Machine-learning estimates for possibly hypothetical materials (not simulated directly).

Cu3Au(111) on C(001) (diamond structure) was studied in ML-r2SCAN+rVV10 with HSE06 band edges, where its electron Schottky barrier equals 4.45 eV.

Within ML-HSE06 + SOC, the GaP₀.₂₅Sb₀.₇₅/In₀.₁₂₅Al₀.₈₁₂₅Ga₀.₀₆₂₅As₀.₆₈₇₅Sb₀.₃₁₂₅ interface, pseudomorphic on InAs(001) (remark: this method failed a lab check) is found to have a VBO (first layer − the second layer) of 0.50 eV.

Within ML-r²SCAN, the (112) facet of Al₄Au₄Sc (I4/m) is found to have an E_surf of 1.07 J m⁻².

Cs₂Se₃(010) (Cmc2₁) on SiO₂(10-10) (P3₂21) was studied in ML-r2SCAN+rVV10 (remark: this method failed a lab check), where its work of separation per unit area equals 0.91 J m⁻².

Pt(111)/YF₃(111) was studied in ML-r2SCAN+rVV10 with HSE06 band edges, where its electron Schottky barrier equals 5.29 eV.

The (111) surface of Rb2BiMoO4(PO4) (Ibca) was studied in an ML model of the study of adsorption in HSE06 (starting from r2SCAN+rVV10's structures), where its CO adsorption energy (HSE06) equals -0.16 eV.

The (10-11) surface of NaBaTbBr6 (P-31c) was studied in ML-r²SCAN, where its E_surf equals 0.19 J m⁻².

WMo₃V₃Al₂Ta₃ (R3m) was studied in ML-r²SCAN, where its formation enthalpy equals -0.20 eV per atom.

Within ML-r2SCAN+rVV10, the (100) surface of DyCuAs2 (P4/nmm) is found to have an E_surf of 1.41 J m⁻².

The (001) surface of KInGa4Hg4Se6S6 (I4) was studied in ML-r²SCAN, where its IP equals 5.12 eV.

SnAs₂O₇ (P2₁/c) was studied in ML-r²SCAN, where its average electron effective mass equals 0.46 m_e.

Within ML-r2SCAN+U, MoVO₃ (R3c) is found to have a hole mass of 5.6 m_e.

a-Nb-Si-Bi-O (cation ratio Nb:Si:Bi = 36:33:31) was studied in ML-r2SCAN+rVV10 (remark: a learned potential made the glass), where its ΔE_form equals -2.51 eV per atom.

Within ML-r²SCAN, a-Zn-Hf-Ga-O (cation ratio Zn:Hf:Ga = 73:19:8) (remark: a learned potential made the glass) is found to have a static dielectric constant of 14.4.

Within ML-r2SCAN, quasi-harmonic to first order, Nb₂Si (I4/mcm) is found to have a direction-averaged linear expansion coefficient α_L(300 K) computed with the r2SCAN functional of 6.0 ×10⁻⁶ K⁻¹.

SbO₂ (P4₂/mnm) was studied in ML-r²SCAN, where its average linear thermal expansion coefficient at 300 K equals 8.4 ×10⁻⁶ K⁻¹.

Within ML-r2SCAN+rVV10, Hf₅RbN₆ (P-3m1) is found to have a bulk elastic modulus of 194 GPa.

Within an ML model of a dielectric-dependent hybrid + SOC, the Sr₀.₅Ca₀.₅SnO₃/SrZrO₃ interface, pseudomorphic on PbZr₀.₅Ti₀.₅O₃(001) (remark: this method failed a lab check) is found to have a VBO (first layer − the second layer) of -0.21 eV.

Within an ML model of a dielectric-dependent hybrid + SOC, the β-Al₀.₇₅Sc₁.₂₅O₃/β-Al₁.₅Ga₀.₅O₃ interface, pseudomorphic on β-Ga₂O₃(010) (remark: this method failed a lab check) is found to have a CBO (second layer − the first layer) of -0.13 eV.

Within ML-r2SCAN+rVV10 with HSE06 band edges, PtGeSe(010) (Pca2₁) on a CdS(10-10) (P6₃mc) substrate is found to have a VBO (film − the substrate) of 0.81 eV.

Within ML-DD-r2SCANH with spin-orbit coupling, YAgS₂O₈ (R-3) is found to have a predicted bandgap energy of 7.94 eV.

Within ML-r²SCAN, PtNi₃Ga₄ (Imma) is found to have a bulk elastic modulus of 168 GPa.

Within ML-r2SCAN and r2SCAN+rVV10, FeRb₃Cl₅ (I422) is found to have an ε_inf of 2.65.

The (001) facet of RuTa₂O₆ (P4₂/mnm) (from the bulk band edges) was studied in ML-r2SCAN+U, where its IP equals 4.45 eV.